Surrogate-model predictions

a NdScO3(001) (Pnma)/Ge(100) (Fd-3m) junction was studied in estimated r²SCAN+rVV10, where its work of interfacial separation equals 1.3 J/m2.